Neither calculated nor measured, every value below is a machine-learned model's estimate of what the named method would find. Some random noise has been added.

For a system consisting of one P atom in place of a host O atom and a single S atom replacing O side by side in monoclinic HfO2, the estimated HSE06 binding energy (neutral pair relative to its separate neutral parts, positive if bound) is 0.65 eV.
In this work, the pair binding strength (energy by which the neutral pair lies below its separate neutral constituents) for interstitial Pt and substitutional F on the Te site on neighbouring sites in zinc-blende ZnTe at the estimated HSE06 level is 0.9 eV.
Question: For a pair of adjacent defects in ZnS comprising one Cr atom in an interstitial position and the Pt-on-Zn substitution (remark: all defects neutral), what is the pairwise binding energy in estimated HSE06? Answer: 2.8 eV.
For C substituting for Mo next to S at a site normally held by Mo in monolayer MoTe2, the pair stabilization energy (energy saved by combining two neutral defects into a neutral complex) at the estimated HSE06 level of theory is about 0.6 eV.
The neutral-state binding energy that estimated HSE06 assigns to the Co_i defect with the W_i defect as its nearest neighbour in zinc-blende ZnTe is 2.06 eV.
Based on estimated HSE06, the binding energy (neutral pair relative to its separate neutral parts, positive if bound) for the first-neighbour pair formed by a vacancy and Cd on a host lattice site in diamond is estimated at about 8.7 eV.
At the estimated HSE06 level, the complex binding energy (sum of the two neutral formation energies minus that of the neutral pair) for substitutional Sc on the Si site in the first coordination shell of interstitial Cr in 3C-SiC is 2.38 eV.
The estimated HSE06 value of the defect binding energy (pair and separate parts all uncharged, positive means bound) for a complex of an adsorbed Pt atom and the Bi-on-Se substitution at nearest-neighbour separation in monolayer MoSe2 is about 1.27 eV.
